Output of a DFT surrogate for known or invented materials (not simulated directly)

With ML-r²SCAN, we obtain for CaPt3 in R-3m, #166 a cohesive energy of 5.6 eV per atom.